In place of calculations or measurements, all entries below give a machine-learned model's estimate of what the named method would yield. Some random noise has been added.

The predicted segregation energy (final minus initial energy as the dopant leaves the semiconductor interior for the best interface site) for the C-on-Si substitution at the EuSi2 (ThSi2 type)/Si(001) interface (remark: an idealized interface), using ML-r2SCAN, is -1.40 eV.
The neutral-pair binding energy (positive when the pair is more stable than its separate neutral parts) that ML-HSE06 assigns to a pair of adjacent defects in InGaZnO4 (P2/m) comprising the Sn_Zn substitutional defect and Ca occupying one Zn site is 0.3 eV.
The ML-HSE06 functional places the pairing energy (isolated neutral defects minus neutral pair, positive if bound) for a complex of the Se monovacancy and Co substituting for W at nearest-neighbour separation in monolayer WSe2 at about 2.1 eV.
For substitutional In at the boundary between Ge(110) and a film of Re (remark: an idealized interface), we find the ML-r2SCAN segregation energy (energy change on moving the dopant from inside the semiconductor to its most stable interface site) to be -1.2 eV.
We report the ML-r2SCAN+rVV10 film-substrate work of separation (including relaxation, with the impurity remaining on the surface where it is more stable) for a layer of Ag(111) on a substrate of Ti-ended Ti2AlC(0001) (211 MAX structure) with 9.3e14 S atoms per square centimetre sandwiched between them (remark: this method has passed no lab check, and failed one on pairs that react) as about 0.92 J/m2.
ML-r2SCAN puts the relaxed work of adhesion for the Au(111)-on-C49-type TiSi2(010) interface carrying a sheet density of 8.0e14 S atoms per cm² (remark: not checked against measurements) at 0.1 J/m2.
Question: For the Ti interstitial at the interface of CuAl2 (relaxed from COD 9012196) on Si(001) (remark: an idealized interface), what is the interfacial segregation energy (energy at the preferred interface site, taking the semiconductor interior as zero) in ML-r2SCAN? Answer: about -1.5 eV.
